Machine-learning estimates, not calculations

We ran ML-predicted hybrid DFT (HSE06) on the C-Co pair (C$_\text{O}$–Co$_\text{i}$) in m-HfO$_2$ and found that its complex binding energy for Fermi level in the middle of the gap (positive if bound) is 1.64 eV.

When La on Zr's site next to a vacancy of Hf in HfZrO4 [Pc] (an ordered alloy) is calculated with ML-hybrid DFT (HSE06), the complex binding energy for (La$_\text{Zr}$-Vac$_\text{Hf}$)$^{0}$ formed from La$_\text{Zr}^{0}$ + Vac$_\text{Hf}^{0}$ (positive if bound) is 1.36 eV.

When Re migration by the interstitial mechanism in TiO2 [P42/mnm] (rutile, charge +5) is calculated with ML-estimated DFT (r2SCAN), the migration barrier is 1.78 eV.

We ran ML-predicted hybrid DFT (HSE06) on a defect pair of substitutional Se and a vanadium interstitial defect in Si (remark: shallow levels aren't counted) and found that its (+/2+) charge transition level below the CBM is 1.02 eV.

When a defect pair of a Nb atom occupying a Si lattice site and a vanadium atom occupying a C lattice site in 3C-CSi is calculated with estimated hybrid DFT (HSE06), the complex binding energy for (Nb$_\text{Si}$-vanadium$_\text{C}$)$^{+}$ formed from Nb$_\text{Si}^{+}$ + vanadium$_\text{C}^{0}$ (positive if bound) is 0.86 eV.

When the In-H pair (In$_\text{Ge}$–H$_\text{i}$) in alpha-quartz GeO$_2$ is calculated with ML-estimated hybrid DFT (HSE06), the complex binding energy for Fermi level at the conduction band minimum (positive if bound) is -0.11 eV.

We ran ML-hybrid DFT (HSE06) on the F-Fe pair (F$_\text{O}$–Fe$_\text{Zn}$) in GaInO$_4$Zn [P2/m] (alloy in an ordered configuration) and found that its complex binding energy for (F$_\text{O}$-Fe$_\text{Zn}$)$^{+}$ formed from F$_\text{O}^{+}$ + Fe$_\text{Zn}^{0}$ (positive if bound) is 0.12 eV.

We ran ML-hybrid DFT (HSE06) on the As-Ta pair (As$_\text{O}$–Ta$_\text{Zr}$) in monoclinic O$_2$Zr (remark: shallow levels aren't counted) and found that its (4+/6+) charge transition level above the VBM is 1.65 eV.

We ran ML-estimated hybrid DFT (HSE06) on Li on B's site next to Sn on B's site in h-BN [P63/mmc] (remark: shallow levels aren't counted) and found that its (0/+) charge transition level above the VBM is 1.6 eV.

We ran ML-hybrid DFT (HSE06) on the Zr-Na pair (Zr$_\text{Al}$–Na$_\text{i}$) in AlN (remark: shallow levels aren't counted) and found that its (+/2+) charge transition level above the VBM is 3.82 eV.

We ran estimated hybrid DFT (HSE06) on a vacancy of Ge next to interstitial Be in zinc-blende SiGe [F-43m] (an ordered alloy) and found that its complex binding energy for (Vac$_\text{Ge}$-Be$_\text{i}$)$^{-}$ formed from Vac$_\text{Ge}^{-}$ + Be$_\text{i}^{0}$ (positive if bound) is 2.37 eV.

When the F–vacancy pair moving on the Te sublattice in CdTe (charge state +3) is calculated with estimated DFT (r2SCAN), the migration barrier is 1.15 eV.

When the Sr-Ti pair (Sr$_\text{La}$–Ti$_\text{Al}$) in rhombohedral perovskite AlLaO$_3$ is calculated with ML-predicted hybrid DFT (HSE06) (remark: shallow levels aren't counted), the (-/0) charge transition level below the CBM is 1.14 eV.

When Be on Al's site next to N on O's site in alpha-Al2O3 [R-3c] is calculated with ML-estimated hybrid DFT (HSE06) (remark: shallow levels aren't counted), the (2-/-) charge transition level above the VBM is 3.9 eV.

When the Al-Ta pair (Al$_\text{Zn}$–Ta$_\text{Zn}$) in OZn is calculated with ML-hybrid DFT (HSE06), the complex binding energy for (Al$_\text{Zn}$-Ta$_\text{Zn}$)$^{2+}$ formed from Al$_\text{Zn}^{+}$ + Ta$_\text{Zn}^{+}$ (positive if bound) is -0.5 eV.

When the Ag-Lu pair (Ag$_\text{Sr}$–Lu$_\text{Sr}$) in antiferrodistortive O$_3$SrTi is calculated with surrogate hybrid DFT (HSE06), the complex binding energy for (Ag$_\text{Sr}$-Lu$_\text{Sr}$)$^{0}$ formed from Ag$_\text{Sr}^{-}$ + Lu$_\text{Sr}^{+}$ (positive if bound) is -0.04 eV.

We ran ML-hybrid DFT (HSE06) on the Cl-vacancy pair (Cl$_\text{O}$–Vac$_\text{Sc}$) in C-type O$_3$Sc$_2$ and found that its complex binding energy for Fermi level in the middle of the gap (positive if bound) is 2.48 eV.

When the Be-Cu pair (Be$_\text{Ca}$–Cu$_\text{Ca}$) in α-CaF$_2$ is calculated with surrogate hybrid DFT (HSE06) (remark: shallow levels aren't counted), the (3-/-) charge transition level above the VBM is 8.63 eV.

We ran estimated hybrid DFT (HSE06) on C on La's site next to Si on La's site in hexagonal La2O3 [P-3m1] and found that its complex binding energy for (C$_\text{La}$-Si$_\text{La}$)$^{4+}$ formed from C$_\text{La}^{3+}$ + Si$_\text{La}^{+}$ (positive if bound) is 0.82 eV.

We ran surrogate DFT (r2SCAN) on S migration by the interstitial mechanism in SnO2 [P42/mnm] (rutile, charge +4) and found that its migration barrier is 1.61 eV.

When the K-Zr pair (K$_\text{Ga}$–Zr$_\text{In}$) in CuAu-type In$_{0.5}$Ga$_{0.5}$As (alloy in an ordered configuration) is calculated with estimated hybrid DFT (HSE06) (remark: shallow levels aren't counted), the (0/+) charge transition level above the VBM is 0.12 eV.

We ran estimated hybrid DFT (HSE06) on B on Si's site next to Cu on Hf's site in HfSiO4 [I41/amd] and found that its complex binding energy for Fermi level in the middle of the gap (positive if bound) is -0.52 eV.

When the Zr-Be pair (Zr$_\text{Al}$–Be$_\text{i}$) in AlAs is calculated with ML-predicted hybrid DFT (HSE06) (remark: shallow levels aren't counted), the (-/0) charge transition level above the VBM is 1.99 eV.

We ran surrogate DFT (r2SCAN) on Al migration by the vacancy mechanism in TaC [Fm-3m] (rock-salt, on C's site, paired with a vacancy of C) and found that its migration barrier is 4.14 eV.